ML-r2SCAN meta-GGA gives Pt4Sn2GaMg4Li2 (No. 31) a single-crystal elastic constant C11 of 148 GPa.